Output of a DFT surrogate for real and hypothetical materials (not first-principles results).

[ML-HSE06 on a learned potential's paths] orthorhombic Y3GaO6 [Cmc21, orthorhombic], Y diffusion via vacancies, ion charge: 3, path: the easiest: migration barrier = 1.89 eV